Output of a DFT surrogate for known or invented materials.

the MoIr₃/c-BN(001) metal-semiconductor junction was studied in ML-r2SCAN with HSE06 band edges (remark: this method failed a lab check), where its Schottky barrier Φn equals 3.6 eV. Within ML-r2SCAN with HSE06 band edges, the Mo₃Ge/GaN(000-1) metal-semiconductor junction (remark: this method failed a lab check) is found to have a Schottky barrier Φn of 0.9 eV. ErGa3 on Ge(110) was studied in ML-r2SCAN with HSE06 band edges (remark: this method failed a lab check; 4f levels left out), where its Schottky barrier Φn equals 0.5 eV. Within ML-r2SCAN with HSE06 band edges, the Ti₂Ga/Ge(110) metal-semiconductor junction (remark: this method failed a lab check) is found to have a Schottky barrier Φn of 0.5 eV. Within ML-r2SCAN with HSE06 band edges, the CaSi/4H-SiC(000-1) metal-semiconductor junction (remark: this method failed a lab check) is found to have a Schottky barrier Φn of 2.4 eV. Within ML-r2SCAN with HSE06 band edges, the PdAs₂/Si(001) metal-semiconductor junction, with segregated Ca (remark: this method failed a lab check) is found to have a Schottky barrier Φn of 0.4 eV. the GdB₂/H-terminated diamond(001) metal-semiconductor junction was studied in ML-r2SCAN with HSE06 band edges (remark: this method failed a lab check; 4f levels left out), where its Schottky barrier Φn equals 3.8 eV. the V₃B₂/InAs(110) metal-semiconductor junction was studied in ML-r2SCAN with HSE06 band edges (remark: this method failed a lab check), where its Schottky barrier Φn equals -0.5 eV. Within ML-r2SCAN with HSE06 band edges, Hf2Ga3 on InAs(001) (remark: this method failed a lab check) is found to have a Schottky barrier Φn of -0.4 eV. V3Sb on InGaP2(001) was studied in ML-r2SCAN with HSE06 band edges (remark: this method failed a lab check), where its Schottky barrier Φn equals 0.8 eV. the AuCu/BAs(110) metal-semiconductor junction was studied in ML-r2SCAN with HSE06 band edges (remark: this method failed a lab check), where its Schottky barrier Φn equals 1.4 eV. Within ML-r2SCAN with HSE06 band edges, the ScNiSi/AlGaAs₂(110) metal-semiconductor junction (remark: this method failed a lab check) is found to have a Schottky barrier Φn of 0.7 eV. the Pd/AlN(0001) metal-semiconductor junction was studied in ML-r2SCAN with HSE06 band edges (remark: this method failed a lab check), where its Schottky barrier Φn equals 3.1 eV. the Pt₅Ga₃/AlAs(001) metal-semiconductor junction was studied in ML-r2SCAN with HSE06 band edges (remark: this method failed a lab check), where its Schottky barrier Φn equals 0.9 eV. Within ML-r2SCAN with HSE06 band edges, the Ta₃B₄/4H-SiC(000-1) metal-semiconductor junction (remark: this method failed a lab check) is found to have a Schottky barrier Φn of 0.9 eV. CoAs on 3C-SiC(110) was studied in ML-r2SCAN with HSE06 band edges (remark: this method failed a lab check), where its Schottky barrier Φn equals 0.5 eV.